Estimates for ideal, clean interfaces

[ML-predicted r2SCAN+rVV10] La₂O₂Te (101)/CuRhO₂ (10-14) stack: work of separation = 1.6 J/m²
[ML-predicted r2SCAN+rVV10] P42/mnm GeO2(100) on Fm-3m CrN(100): work of separation = 1.62 J/m²
[ML-predicted r2SCAN+rVV10] PtAl (111)/SiTe₂ (10-10) stack: work of separation = 2.03 J/m²
[ML-predicted r2SCAN+rVV10] Fd-3m YPt2(100) on P-3m1 Sm2O2S(01-11) (remark: this method failed a lab check: work of separation): work of separation = 1.54 J/m²
[ML-predicted r2SCAN+rVV10] LaSF (001)/MgAl₂O₄ (100) stack: work of separation = 1.98 J/m²
[ML-predicted r2SCAN+rVV10] Nb(110) on TaSi2(10−11) (C40 structure) (remark: this method has passed no lab check, and failed one on pairs that react): work of separation = 4.01 J/m²
[ML-predicted r2SCAN+rVV10] Ir₄Si₅ (001)/Nb₂AlC (0001) stack: work of separation = 4.48 J/m²
[ML-predicted r2SCAN+rVV10] P63/mmc Ru2B3(10-12) on I4/mcm TiSb2(110): work of separation = 3.13 J/m²
[ML-predicted r2SCAN+rVV10] R-3c LaCuO3(01-12) on Fm-3m CsF(100) (remark: this method failed a lab check: work of separation): work of separation = 0.44 J/m²
[ML-predicted r2SCAN+rVV10] Rh (111)/YAlO₃ (010) (orthorhombic perovskite type) interface (remark: this method failed a lab check: a work of adhesion's change between two substrates): work of separation = 2.26 J/m²
[ML-predicted r2SCAN+rVV10] Ti (0001)/RbI (110) stack (remark: this method failed a lab check: work of separation): work of separation = 0.6 J/m²
[ML-predicted r2SCAN+rVV10] cubic CdS (100)/SrS (100) stack: work of separation = 0.8 J/m²
[ML-predicted r2SCAN+rVV10] P6/mmm YB2(11-20) on P63/mcm Zr5Si3(10-10): work of separation = 3.21 J/m²
[ML-predicted r2SCAN+rVV10] YbIn (110)/La₄Ti₃O₁₂ (10-14) stack (remark: this method failed a lab check: work of separation): work of separation = 1.52 J/m²
[ML-predicted r2SCAN+rVV10] Cr (100)/Nb₃Sn (100) stack: work of separation = 3.24 J/m²
[ML-predicted r2SCAN+rVV10] LaTe (100)/tetragonal PbTiO₃ (100) stack (remark: this method failed a lab check: work of separation): work of separation = 1.36 J/m²
[ML-predicted r2SCAN+rVV10] Y₃Ge₄ (001)/Nb₅N₆ (10-10) stack: work of separation = 2.64 J/m²
[ML-predicted r2SCAN+rVV10] β-Co (100)/Al (100) stack: work of separation = 4.28 J/m²
[ML-predicted r2SCAN+rVV10] Cu₂SnS₃ (010)/CuGaS₂ (110) stack: work of separation = 1.2 J/m²
[ML-predicted r2SCAN+rVV10] Au (111)/PdCoO₂ (01-15) stack: work of separation = 2.1 J/m²
[ML-predicted r2SCAN+rVV10] Re (0001)/TaC (110) (rock salt type) interface (remark: this method has passed no lab check, and failed one on pairs that react): work of separation = 5.58 J/m²
[ML-predicted r2SCAN+rVV10] Ni₂B (101)/rock-salt NbN (100) stack: work of separation = 3.21 J/m²
[ML-predicted r2SCAN+rVV10] cubic CsPbBr₃ (100)/Mg₂Sn (111) stack: work of separation = 0.68 J/m²
[ML-predicted r2SCAN+rVV10] Immm V3B4(001) on I4/mcm CuAl2(101): work of separation = 4.04 J/m²